Surrogate-model predictions

ML-predicted HSE06 gives an iron interstitial beside lutetium at a hafnium site in HfO2 [Pca21] an energy gain upon Lu_Hf(-1) + Fe_i(-2) → Lu_Hf–Fe_i(-3) of 0.02 eV.